Output of a DFT surrogate for known or invented materials (not first-principles results).

ML-r2SCAN+rVV10 with HSE06 band edges gives ML HfSe2 supported on Tl(10-10) (remark: this method failed a lab check) an electron barrier of 0.2 eV.

ML-DFT (r2SCAN) predicts that the (02-21) Al3 Pu1 surface in R-3m has a work function of 3.7 eV.

ML-DFT (r2SCAN) predicts that La1 Li2 O2 Pu1 Se2 in P4mm has a mean electron mass of 11 electron masses.

ML-DFT (r2SCAN) predicts that Au1 La3 Ta6 in P21/m has a plasma frequency of 2.2 eV.